Estimates for ideal, clean interfaces

Formula & Method & Remark & Work of separation [J/m²] \\
\hline
Pmmn RuB2(110) on Pnma Sr2Sn(001) & estimated r²SCAN+rVV10 & this method failed a lab check: work of separation & 1.9 \\
interface between Zr (0001) and N-ended TaN (0001) (tungsten carbide structure) & estimated r²SCAN+rVV10 & this method has passed no lab check, and failed one on pairs that react & 6.9 \\
fcc Co (111) on GaP (111)A & estimated r²SCAN+rVV10 & this method failed a lab check: work of separation & 2.7 \\
ZrS (001) on ZrMo2 (100) & estimated r²SCAN+rVV10 & - & 2.1 \\
Ti2AlC (0001) on RuS2 (100) & estimated r²SCAN+rVV10 & this method failed a lab check: work of separation & 3.8 \\
interface between La (111) and B-ended NbB2 (0001) (aluminium diboride structure) & estimated r²SCAN+rVV10 & this method has passed no lab check, and failed one on pairs that react & 4 \\
Pd3Sn (111) on TeO3 (0001) & estimated r²SCAN+rVV10 & this method failed a lab check: work of separation & 2.5 \\
Ir(001) on Si2N2O(110) (sinoite structure) & estimated r²SCAN+rVV10 & this method failed its lab check & 2.3 \\
MoB2 (10-14) on Pd3Sn (100) & estimated r²SCAN+rVV10 & - & 3.5 \\
Ni2Ge (100) on SrH2 (100) & estimated r²SCAN+rVV10 & this method failed a lab check: work of separation & 1.9 \\
LaB6 (111) on Ti3Al (0001) & estimated r²SCAN+rVV10 & - & 4 \\
NaHoS2 (10-14) on BaGeO3 (001) & estimated r²SCAN+rVV10 & - & 0.6 \\
Cu (100) on SiO2 (100) (I-42d) & estimated r²SCAN+rVV10 & this method failed a lab check: work of separation & 1.7 \\
Nb3B4 (101) on SnO2 (100) & estimated r²SCAN+rVV10 & this method failed a lab check: work of separation & 3.3 \\
P-6m2 WC(10-11) on Pm-3m HoRh(110) & estimated r²SCAN+rVV10 & - & 3.6 \\
Bi2Ru2O7 (110) on Fe3Al2Si4 (010) & estimated r²SCAN+rVV10 & - & 3.9 \\
V3Sn (100) on Ti3Al (0001) & estimated r²SCAN+rVV10 & - & 3.8 \\
FePd (101) on YScO3 (110) & estimated r²SCAN+rVV10 & this method failed a lab check: work of separation & 1.2 \\
HfH2 (112) on CoPt (001) & estimated r²SCAN+rVV10 & - & 3.6 \\
I4/mcm V5Si3(101) on F-43m NiMnSb(110) & estimated r²SCAN+rVV10 & - & 3.1 \\
interface between TiN (001) and Ti2N (110) (anti-rutile structure) & estimated r²SCAN+rVV10 & this method has passed no lab check, and failed one on pairs that react & 2.2 \\
Cr3C2 (001) on MoP2 (111) & estimated r²SCAN+rVV10 & - & 3.8 \\
I-4 Ni3P(100) on R-3m RbTbSe2(10-14) & estimated r²SCAN+rVV10 & this method failed a lab check: work of separation & 1.3 \\
Fddd TiGe2(001) on I41/amd Sn(100) & estimated r²SCAN+rVV10 & - & 1.4 \\
SrGa4 (101) on SnSb2Te4 (0001) & estimated r²SCAN+rVV10 & this method failed a lab check: work of separation & 0.8 \\
Ni3P (110) on Bi (0001) & estimated r²SCAN+rVV10 & - & 1 \\
interface between Pb (001) and Al2SiO5 (001) (andalusite structure) & estimated r²SCAN+rVV10 & this method failed a lab check: a work of adhesion's change between two substrates & 0.4 \\
P6/mmm HfB2(10-11) on R-3c Ga2O3(0001) & estimated r²SCAN+rVV10 & this method failed a lab check: work of separation & 2.1 \\
BiInO3 (010) on MoSe2 (0001) & estimated r²SCAN+rVV10 & - & 0.4 \\
Nb3Si2 (100) on YbIn (110) & estimated r²SCAN+rVV10 & - & 2.5 \\
Mo5Ge3 (101) on Pt6Si5 (001) & estimated r²SCAN+rVV10 & - & 3.3 \\
SrSn (001) on Ti2Se (010) & estimated r²SCAN+rVV10 & - & 1.7 \\